Ti7B3 (space group Pmn2_1) by ML-r2SCAN -> modulus of rigidity 92 GPa
TiTaRe(001) surface (space group P4/nmm) by ML-r2SCAN -> workfunction 3.6 eV
Rh3Cr (space group Cmmm) by ML-r2SCAN -> plasma energy 6.1 eV
amorphous Si0.81B0.19O1.316N0.393 by ML-r²SCAN+rVV10 (remark: a learned potential made the glass) -> formation energy relative to the pure elements -2.4 eV/atom
W23Sn3Bi3 (space group Pma2) by ML-r²SCAN+rVV10 -> predicted E_gap 0.0 eV
LaRh(010) [Cmcm]/GaAs(100) [F-43m] interface by ML-r²SCAN+rVV10 (remark: this method failed a lab check) -> ideal work of separation 2.1 J m-2
amorphous 47.1Sc2O3-52.9ZrO2 (mol%) by ML-r²SCAN with HSE06's shift (remark: a learned potential made the glass; this method failed a lab check) -> predicted optical band gap Eg from the Tauc plot 5.2 eV
Hg0.625Zn0.375S0.8125Te0.1875/Si0.28125Ge0.65625Sn0.0625 (substrate: Si(001)) by ML-HSE06 + SOC (remark: this method failed a lab check) -> valence band step from Si0.28125Ge0.65625Sn0.0625 to Hg0.625Zn0.375S0.8125Te0.1875 -0.8 eV
amorphous 84.3SiO2-12.4Na2O-3.4ZnO (mol%) by ML-r2SCAN (remark: a learned potential made the glass) -> low-frequency dielectric constant 5.0
Hf3V4Si2 (space group P-1) by ML-r2SCAN -> E_f -0.5 eV/atom
La2GeTe (space group I41/amd), (001) surface by ML-r2SCAN -> specific surface energy 0.6 J m-2
amorphous As25Ag8S67 by ML-r²SCAN with HSE06's shift (remark: a learned potential made the glass; this method failed a lab check) -> predicted optical band gap Eg from the Tauc plot 1.7 eV
KTa9Nb4Bi2 (space group P4/nmm) by ML-r2SCAN -> modulus of rigidity 27 GPa
amorphous 74.2SiO2-13.2Sc2O3-12.6Ta2O5 (mol%) by ML-r2SCAN (remark: a learned potential made the glass) -> energy of formation (E_form) -3.1 eV/atom
Ac3K6Sb5 (space group Pmmn), neutral K-site vacancy, K-rich by ML-r2SCAN -> ΔEf 1.4 eV
Cd2Mn(PO4)2 (space group P-1), (101) surface, from the bulk band edges by ML-HSE06 -> ionization energy 6.9 eV